Estimates only: a machine-learned model predicted what each named method would give, and no value below is a calculation or measurement. Some random noise has been added.

We report the ML-estimated r2SCAN+rVV10 relaxed work of separation (impurity left on the energetically preferred surface) for Sr(111) on anti-CdI2-type Ta2C(01-11) with 5.0e14 atoms/cm² of C where the two meet (remark: this method has passed no lab check, and failed one on pairs that react) as 2.7 J/m².
For the interface segregation energy (referenced to the dopant inside the semiconductor, negative if the best interface site attracts it) of substitutional Zn on the Ge site at the interface that Ge(001) forms with ZrGe2 (C49) (remark: an idealized interface), ML-estimated r2SCAN yields -1.2 eV.
Note that the ML-estimated HSE06 interstitial trapping energy for the defect in Ge (Fd-3m) made by adding an interstitial H atom to a vacant site bordered by four Mg in substitutional positions (remark: all defects neutral) is 2.88 eV.
Based on ML-estimated r2SCAN+rVV10, the relaxed work of adhesion for VB(101) (CrB structure) covered first with 2/3 ML of O and then with Pd(001) (remark: this method has passed no lab check, and failed one on pairs that react) is estimated at 0.8 J/m2.
In this work, the energy of segregation (dopant at the optimal interface site minus dopant in the semiconductor) for the S_i defect at the junction of CaGe and Ge(110) (remark: an idealized interface) at the ML-estimated r2SCAN level is -3.1 eV.
If ML-estimated r2SCAN is used for Ti at an interstitial site located at the Si(001)/EuSi2 (ThSi2 type) boundary (remark: an idealized interface), the resulting segregation energy (dopant energy at the best interface site minus that inside the semiconductor) is -2.6 eV.
The interfacial segregation energy (energy at the preferred interface site, taking the semiconductor interior as zero) that ML-estimated r2SCAN assigns to B at an interstitial site at the interface between amorphous Sc0.9Hf0.1O1.55 and Si(001) (remark: an idealized interface; a learned potential made the glass) is -2.71 eV.
For a vacancy decorated with two Mg on adjacent substitutional sites in silicon after capturing an interstitial Al atom, we find the ML-estimated HSE06 trapping energy (energy released when the neutral cluster binds one more neutral interstitial) to be 2.6 eV.
The ML-estimated r2SCAN dopant segregation energy for a substitutional S atom at the SiGe(110) face beneath a layer of Hf5Ge3 (Mn5Si3 type) (remark: an idealized interface) is about -3.43 eV.
Going by ML-estimated r2SCAN, the interface segregation energy for Sn on the Si sublattice sitting between the Bi film and the Si(111) surface (remark: an idealized interface) should be -0.74 eV.
For the interface between Mo(110) and orthorhombic perovskite-type LaScO3(001) containing 8.6e14 atoms/cm² of N (remark: not checked against measurements), ML-estimated r2SCAN gives the relaxed separation work as 1.2 J/m².
Modelling a single N4V defect in Si (Fd-3m) with the Nb interstitial attached with ML-estimated HSE06, one finds that the attachment energy (one extra neutral interstitial joining a neutral cluster, positive if bound) is 0.24 eV.
ML-estimated HSE06 | the nearest-neighbour pair of the Bi_S substitutional defect and Se occupying one S site in WS2 (P63/mmc) | pair binding energy (neutral charge states, negative if unbound) | -0.3 eV
